Q: What does ML-RPBE give for the (102) face of hafnium molybdenum nitride Hf₂Mo₂N (#129)?
A: The E_ads(H) from RPBE is -1.02 eV.